Machine-learning estimates, not calculations

4H-SiC (space group P63mc, no. 186), Nb-O pair (Nb_{Si}–O_{C}) | ML-estimated HSE06 hybrid DFT | binding energy (positive if they attract) (Nb_Si(+1) + O_C(+2) → Nb_Si–O_C(+3)): -0.37 eV
monoclinic HfO2 (space group P21/c), C on O's site next to interstitial K | ML-predicted HSE06 hybrid DFT | binding energy (positive if they attract) (Fermi level at the host's own trapped hole's level): -0.98 eV
wurtzite GaN (space group P63mc), Fe on Ga's site next to Hf on Ga's site | estimated HSE06 hybrid DFT (remark: shallow levels aren't counted) | transition level above valence band (+1/0): 2.14 eV
wurtzite AlN (space group P63mc), Mn on Al's site next to Mn on Al's site | estimated HSE06 hybrid DFT | binding energy (positive if they attract) (Mn_Al(-1) + Mn_Al(-1) → Mn_Al–Mn_Al(-2)): -0.32 eV
Al2O3 (space group R-3c, no. 167), Bi diffusing interstitially, corundum, q = +5 | ML-r2SCAN meta-GGA | migration barrier: 4.67 eV
diamond-cubic Ge (space group Fd-3m, no. 227), Te-Li pair (Te_{Ge}–Li_{i}) | estimated HSE06 hybrid DFT | binding energy (positive if they attract) (Fermi level at the valence band's top): -0.56 eV
monoclinic ZrO2, O-Be pair (O_{Zr}–Be_{i}) | ML-estimated HSE06 hybrid DFT | binding energy (positive if they attract) (O_Zr(0) + Be_i(+2) → O_Zr–Be_i(+2)): 1.36 eV
WSe2 (space group P63/mmc, no. 194), P diffusing interstitially, bulk 2H, q = +3 | ML-estimated r2SCAN meta-GGA | migration barrier: 1.46 eV
zinc-blende GaAs, O-Cr pair (O_{As}–Cr_{i}) | estimated HSE06 hybrid DFT (remark: shallow levels aren't counted) | transition level above valence band (+1/0): 0.72 eV